| compound | space group | case | functional | valence band maximum below the vacuum level [eV] |
|---|---|---|---|---|
| SrSnO3 | P63/mmc | (11-20) surface, from the bulk band edges | ML-HSE06 | 7.18 |
| V$_2$ZrSrO$_8$ | P$\bar{3}$m1 | (0001)-oriented surface, from the bulk band edges | ML-r2SCAN | 6.07 |
| SnAg$_2$BaTe$_2$S$_2$ | C2 | (10$\bar{1}$)-oriented surface, from the bulk band edges | ML-HSE06 | 4.99 |
| Zn5Ga5P5S3O2 | R3m | (0001) surface, from the bulk band edges | ML-HSE06 | 6.28 |
| Nb$_3$Y$_2$CeO$_{12}$ | C2/c | (10$\bar{1}$)-oriented surface, from the bulk band edges | ML-r2SCAN | 4.21 |
| cadmium scandium protactinium oxide (Cd2ScPaO6) | R3, rhombohedral | (02-21) surface plane, from the bulk band edges | ML-r2SCAN | 6.31 |
| C$_4$H$_9$NO$_3$ | P2$_1$2$_1$2$_1$ | (111)-oriented surface, from the bulk band edges | ML-HSE06 | 7.00 |
| AlGa$_3$As$_4$ | P$\bar{4}$3m | (210)-oriented surface, from the bulk band edges | ML-r²SCAN+rVV10 | 5.08 |
| Ga$_2$MgGeO$_6$ | Imma | (301)-oriented surface, from the bulk band edges | ML-r2SCAN | 7.75 |
| Cs2PuO2Cl4 | C2/m | (001) surface, from the bulk band edges | ML-HSE06 | 7.20 |
| Tl2Si2O5 | Pnna | (112) surface, from the bulk band edges | ML-r2SCAN | 6.16 |
| BiMnBaF | P4/nmm | (101)-oriented surface, from the bulk band edges | ML-HSE06 | 3.60 |
| Nb$_2$K$_6$O$_7$ | P$\bar{1}$ | ($\bar{2}$21)-oriented surface, from the bulk band edges | ML-HSE06 | 2.19 |
| C10H14BaN4O4 | P-1 | (021) surface, from the bulk band edges | ML-HSE06 | 6.73 |
| Mg$_4$Ca$_4$AsP$_3$O$_{16}$F$_4$ | P$\bar{1}$ | (01$\bar{2}$)-oriented surface, from the bulk band edges | ML-HSE06 | 8.16 |
| LaPb$_2$NaS$_4$ | I4/mmm | (103)-oriented surface, from the bulk band edges | ML-HSE06 | 4.35 |